# Output of a DFT surrogate for possibly hypothetical materials (not simulated directly)

Within ML-r2SCAN meta-GGA, La$_2$Nb$_9$Si$_4$W$_3$C$_3$ (P2$_1$/c, #14) is found to have an interband ε2 (1.25 eV) of 32.
Sc$_3$Ti (Fm-3m, #225) was studied in ML-r2SCAN meta-GGA, where its interband ε2 (1.25 eV) equals 24.
CuHf$_6$N$_4$ (Cmcm, #63) was studied in ML-r2SCAN meta-GGA, where its interband ε2 (1.25 eV) equals 31.
Within ML-r2SCAN meta-GGA, Y$_2$Pd$_4$InSn (P-3m1, #164) is found to have an interband ε2 (1.25 eV) of 14.
Sr$_5$CaLi$_4$ (C2/m, #12) was studied in ML-r2SCAN+rVV10, where its interband ε2 (1.25 eV) equals 12.
Within ML-r2SCAN meta-GGA, Zr$_7$P$_8$ (P-1, #2) is found to have an interband ε2 (1.25 eV) of 15.
Mg4PtNi3 (R3m) was studied in ML-r2SCAN meta-GGA, where its interband ε2 (1.25 eV) equals 24.
HfMnGe (Pnma) was studied in ML-r2SCAN meta-GGA, where its interband ε2 (1.25 eV) equals 28.